Rough figures, taken from calculations and perturbed at random

compound & space group & case & theory & remark & result \\
\hline
θ-Al2O3 & C2/m & Ga on Al's site next to a vacancy of O & approximate hybrid DFT (HSE06) & - & acceptor level (0/-1) above E_v 6.07 eV \\
C-type Y2O3 & - & zirconium–germanium complex (ZrY–GeY) & approximate hybrid DFT (HSE06) & - & binding energy of the complex (> 0 is attractive) for (Ge_Y-Zr_Y)^{+2} formed from Ge_Y^{+1} + Zr_Y^{+1} 0.07 eV \\
AlAs & F-43m, no. 216 & interstitial oxygen (O_i) diffusion, zinc-blende, q = 0 & approximate DFT (r2SCAN) & The program warned of excitonic_instability at the lowest form or on the highest hop, so an electronic state may not be the lowest & energy barrier for three-dimensional migration 1.03 eV \\
wurtzite GaN & P63mc & S on N's site next to a vacancy of Ga & approximate hybrid DFT (HSE06) & S_N–v_Ga can rearrange into a lower defect & binding energy of the complex (> 0 is attractive) for (S_N-Vac_Ga)^{0} formed from S_N^{+1} + Vac_Ga^{-1} 2.09 eV \\
m-ZrO2 & - & niobium–germanium complex (NbZr–GeZr) & approximate hybrid DFT (HSE06) & - & double donor level (+2/+1) above E_v 0.24 eV \\
Si-I & - & fluorine–carbon complex (F_i–C_i) & approximate hybrid DFT (HSE06) & at or just beyond a band edge in HSE06 & transition level (+2/0) above E_v 0.13 eV \\
zinc-blende InP & F-43m & N on P's site next to O on P's site & approximate hybrid DFT (HSE06) & - & binding energy of the complex (> 0 is attractive) for (N_P-O_P)^{-1} formed from N_P^{0} + O_P^{0} + e⁻ 0.42 eV \\
cubic diamond (C) & - & hydrogen–germanium complex (H_i–Ge_C) & approximate hybrid DFT (HSE06) & Ge_C–H_i(0) is lower with its parts further apart & binding energy of the complex (> 0 is attractive) for neutral defects -0.17 eV \\